Machine-learning estimates, not calculations

surrogate r2SCAN predicts that As migration by the vacancy mechanism in HfSiO4 (space group I41/amd) (zircon-type, on O's site, paired with a vacancy of O, charge +3) has a migration barrier of 2.77 eV. ML-predicted r2SCAN predicts that diffusion of interstitial nitrogen in zincblende gallium monophosphide (q=-1) has a migration barrier of 1.45 eV. ML-HSE06 predicts that Br migration by the interstitial mechanism in La2O3 (space group P-3m1) (hexagonal, charge +1) has a migration barrier of 1.22 eV. ML-predicted HSE06 predicts that diffusion of interstitial molybdenum in monoclinic zirconium(IV) oxide (q=+3) has a migration barrier of 2.46 eV. ML-estimated r2SCAN gives vacancy-assisted diffusion of substitutional yttrium on titanium sites in rutile titanium(IV) oxide (q=-5) a migration barrier of 2.01 eV. estimated r2SCAN predicts that vacancy-assisted diffusion of substitutional silicon on nitrogen sites in wurtzite aluminium nitride (q=0) has a migration barrier of 5 eV. ML-estimated r2SCAN gives W migration by the interstitial mechanism in SnO2 (space group P42/mnm) (rutile, charge +2) a migration barrier of 1.38 eV. surrogate HSE06 predicts that diffusion of interstitial chromium in β-gallium sesquioxide (q=+2) has a migration barrier of 0.78 eV. ML-predicted HSE06 gives diffusion of interstitial tantalum in zincblende zinc telluride (q=+1) a migration barrier of 1.41 eV. surrogate HSE06 predicts that Fe migration by the interstitial mechanism in LiTaO3 (space group R3c) (rhombohedral, charge 0) has a migration barrier of 0.83 eV. surrogate HSE06 gives diffusion of interstitial boron in rocksalt magnesium monoxide (q=+1) a migration barrier of 2.15 eV. ML-predicted r2SCAN gives Te migration by the interstitial mechanism in GeO2 (space group P3121) (α-quartz, charge +1) a migration barrier of 0.78 eV. ML-estimated r2SCAN gives vacancy-assisted diffusion of substitutional chlorine on fluorine sites in fluorite-type calcium difluoride (q=-1) a migration barrier of 3.12 eV. ML-r2SCAN gives Nb migration by the interstitial mechanism in GaN (space group P63mc) (wurtzite, charge +1) a migration barrier of 1.48 eV. surrogate r2SCAN gives vacancy-assisted diffusion of substitutional silver on silicon sites in orthorhombic nickel monosilicide a migration barrier of 1.79 eV. ML-estimated r2SCAN predicts that diffusion of interstitial silicon in θ-aluminum(III) oxide (q=+2) has a migration barrier of 0.97 eV.